At the ML model of the study of adsorption in HSE06 (starting from r2SCAN's structures) level, a SnIrMn(210) slab [#62] shows a HSE06 adsorption energy of CO of -1.9 eV. According to ML-RPBE, an AlSc7N8(01-18) slab [#166] has an E_ads(O) from RPBE of 0.5 eV. According to ML-r2SCAN, a Bi2CuZrCa(11-20) slab [#186] has a CH3 adsorption energy (r2SCAN) of 0.2 eV. At the ML-RPBE level, the (100) surface of ZnCaGeO4 [Pnma] shows an E_ads(N) from RPBE of 2.9 eV. According to ML-BEEF-vdW, on RPBE's structures, a Cu2Ga3Al7Zr2Y2(0001) slab [#164] has an O adsorption energy (BEEF-vdW) of -1.6 eV. According to an ML model of the study of adsorption in HSE06 (starting from r2SCAN+rVV10's structures), the (203) surface of La3YGa4 [P4/mmm] has a HSE06-calculated hydrogen adsorption energy ΔE_H of -0.7 eV. According to ML-RPBE, a Bi3In2Ba3(0001) slab [#193] has an adsorption energy of CH3 calculated with the RPBE functional of 0.8 eV. According to ML-RPBE, the (110) surface of LiPdIn2 [Fm-3m] has an E_ads(H) from RPBE of 0.2 eV.